Learned estimates of DFT results for real and hypothetical materials

When the (110) surface of Y9CrH7S11 (F-43m) is calculated with ML-r2SCAN, the ionization potential (IP) is 3.89 eV.